Learned estimates of DFT results for materials that may not exist

With ML-r2SCAN+rVV10, we obtain for CaMgSn2N4 (space group P2/m) a 44 component of the elastic stiffness tensor in Voigt notation of 99.1 GPa.